Estimates for ideal, clean interfaces

ML-r²SCAN+rVV10 gives orthorhombic BaCeO3(001) deposited on SiC(110) [F-43m] a work of separation of 2.3 J/m².

ML-r²SCAN+rVV10 predicts that cubic TaN(100) deposited on rhombohedral Ni3C(10-14) has a work of separation of 3.5 J/m².

ML-r²SCAN+rVV10 gives Im-3m Na(100) on P4/nmm BiOF(001) (remark: this method failed a lab check: work of separation) a work of separation of 0.6 J/m².

ML-r²SCAN+rVV10 predicts that B2 SmRh(110) deposited on γ-Sr2GeSe4(100) (remark: this method failed a lab check: work of separation) has a work of separation of 1.3 J/m².

ML-r²SCAN+rVV10 predicts that α-Tl(10-11) deposited on ilmenite-type CaSnO3(10-14) (remark: this method failed a lab check: work of separation) has a work of separation of 0.6 J/m².

ML-r²SCAN+rVV10 predicts that P-421m BaS3(001) on Pm-3m RbCaF3(100) has a work of separation of 0.4 J/m².

ML-r²SCAN+rVV10 gives cubic ScPt3(100) deposited on B2 PrHg(110) a work of separation of 3.4 J/m².

ML-r²SCAN+rVV10 gives Im-3m Mo(110) on I-42m Cu2ZnGeSe4(101) (remark: this method failed a lab check: work of separation) a work of separation of 2.8 J/m².

ML-r²SCAN+rVV10 gives D8m W5Si3(110) deposited on cubic ZnTe(110) (remark: this method failed a lab check: work of separation) a work of separation of 1.7 J/m².

ML-r²SCAN+rVV10 gives tetragonal Ti5Se4(110) deposited on trigonal BaMg2P2(10-11) (remark: this method failed a lab check: work of separation) a work of separation of 0.8 J/m².

ML-r²SCAN+rVV10 gives cubic TaIr3(100) deposited on tetragonal CoSn2(110) a work of separation of 3.4 J/m².

ML-r²SCAN+rVV10 predicts that trigonal TiSe2(0001) deposited on tetragonal CoSn2(110) has a work of separation of 0.6 J/m².